# Surrogate-model predictions for known or invented materials

ML-DD-RSH-CAM with spin-orbit coupling run on ZnBe2Si3As6 in Pm finished: estimated band gap = 1.33 eV